Machine-learning estimates, not calculations

The Ni_i defect adjacent to Cu at an interstitial site in silicon was studied in ML-predicted HSE06, where its energy released by the reaction Cu_i(0) + Ni_i(0) → Cu_i–Ni_i(0) equals 0.18 eV.
Al occupying one Zn site in the first coordination shell of the Lu-on-Zn substitution in zinc-blende ZnSe in F-43m was studied in ML-estimated HSE06, where its binding energy (positive if they attract) (Fermi level at the conduction band's bottom) equals -0.28 eV.
Within estimated HSE06, the Sr_Sn-V_Sn pair in α-SnO in P4/nmm is found to have a E_B (neutral) of 0.58 eV.
Within surrogate HSE06, the first-neighbour pair formed by In at a site normally held by B and the Ga_N substitutional defect in h-BN in P63/mmc is found to have an equilibrium binding energy at mid-gap of 1.57 eV.
Within surrogate HSE06, the first-neighbour pair formed by the F-on-O substitution and Li at a site normally held by Ge in α-quartz GeO2 in P3121 is found to have a binding energy (positive if they attract) (between neutral defects) of 5.52 eV.
A vacancy left by a missing Hf atom and Y substituting for Hf on neighbouring sites in m-HfO2 was studied in estimated HSE06, where its neutral binding energy equals 0.96 eV.
Within surrogate HSE06, the nearest-neighbour pair of Mn on the Ga sublattice and substitutional Mn on the Ga site in hexagonal GaN is found to have a binding energy for all-neutral constituents of 0.56 eV.
A complex of beryllium on the silicon site and substitutional titanium on the silicon sublattice in beta-Si3N4 was studied in ML-estimated HSE06, where its fixed-charge binding energy (q = 0) equals 0.4 eV.
Al on the Si sublattice directly beside Ba occupying one Si site in ZrSiO4 in I41/amd was studied in ML-predicted HSE06, where its energy lowering upon pairing, Al_Si(-1) + Ba_Si(+2) → Al_Si–Ba_Si(+1) equals 0.81 eV.
The nearest-neighbour configuration of one Si atom in an interstitial position and Be occupying one Si site in α-quartz SiO2 in P3221 was studied in ML-estimated HSE06, where its pair binding energy (Be_Si(-2) + Si_i(+1) → Be_Si–Si_i(-1)) equals 3.78 eV.
Within ML-predicted HSE06, barium substituting for silicon paired with iron replacing a hafnium atom in hafnon, HfSiO4 is found to have an energy released by the reaction Ba_Si(-2) + Fe_Hf(-1) → Ba_Si–Fe_Hf(-3) of 0.17 eV.
A complex of substitutional Mo on the Ga sublattice and a Mo atom occupying a Ga site in monoclinic Ga2O3 was studied in ML-estimated HSE06, where its neutral binding energy equals 0.19 eV.